Zn2SiO4 (space group I-42d), Co on Si's site | an ML model of the study of a defect (r2SCAN, against HSE06's band edges) (remark: further charges may be stable) | defect's formation energy in mid-gap, under the growth that favours it 1.97 eV
ordered Cs0.5K0.5Zn0.5Cd0.5P (space group #63) | ML-r²SCAN | mean linear thermal expansion at 300 K 23.3 ppm/K
CaF2(110) [Fm-3m] on an InGaP2(100) [P-4m2] [zincblende (110)] substrate | ML-r2SCAN+rVV10 (remark: this method failed a lab check) | work of separation 0.73 J/m²
Ba2YTaO6 (space group I4/m) | ML-r²SCAN | formation energy -3.49 eV/atom
amorphous Te56Ta38Si6 oxide | ML-r2SCAN+rVV10 (remark: a learned potential made the glass) | Young's modulus 62 GPa
ScSnSbO6 (space group Cmmm) | ML-r²SCAN | mean electron effective mass 0.35 m_e
AgCoS2 (space group #148) | ML-r²SCAN | mean electron effective mass 0.77 m_e
melt-quenched amorphous SiO2-ZnO (molar ratio 96:4) | ML-r²SCAN (remark: a learned potential made the glass) | static dielectric constant 3.93
Y4Ni3Ir (space group Pmm2) | ML-r²SCAN | formation energy -0.50 eV/atom
BiInSe3 (space group Cmc21) | ML-r2SCAN+rVV10 (remark: without LO-TO splitting) | highest zone-center phonon frequency 208 cm-1
Li2UO4 (space group #139), O vacancy | ML-HSE06 (remark: further charges may be stable) | transition level above valence band (+1/0) 2.89 eV
SiO2/HfIn interface | ML-r²SCAN (remark: a learned potential made the glass) | unrelaxed work of separation 0.46 J/m²
interface of Al0.0625Ga0.9375P0.6875Sb0.3125 with GaAs, pseudomorphic on InP(110) | ML-HSE06 + spin-orbit coupling (remark: this method failed a lab check) | hole barrier from the first layer into the second 0.10 eV
KZr3N4 (space group #166), (21-31)-oriented surface | ML-RPBE | adsorption energy of CH3 by RPBE 0.38 eV
Bi2Te2S (space group R-3m), N on S's site | ML-r2SCAN+rVV10 with HSE06 band edges (remark: further charges may be stable) | transition level above valence band (0/-1) 0.00 eV
La16H8O10V2 (space group #98) | ML-HSE06 | predicted band gap 0.00 eV
Ba4Ir3PdPt3Rh (space group R-3m), (11-26) surface | ML-r²SCAN | surface energy 1.05 J/m2
SrDy2Al2O7 (space group C2), Mg on Dy's site | ML-HSE06 (remark: further charges may be stable; 4f levels left out) | transition level above valence band (0/-1) 0.75 eV
SOF2 (space group P21), (100) surface | ML-r2SCAN+rVV10 | ionization energy 8.47 eV
CuMgSi2O6 (space group #15) | ML-r²SCAN | mean electron effective mass 19.9 m_e
interface of AgTa0.75Sb0.25O3 with KNb0.25Sb0.75O3, pseudomorphic on SrSnO3(001) | an ML model of a dielectric-dependent hybrid + spin-orbit coupling (remark: this method failed a lab check) | electron barrier from the first layer into the second -1.28 eV
YAgSe2 (space group #113) | ML-HSE06 | electronic permittivity 7.32
Ba5Al3Ni3Pd (space group Pm) | ML-r2SCAN+rVV10 | predicted band gap 0.00 eV
BaCrO3 (space group #62) | ML-r²SCAN | hole mass 7.3 m_e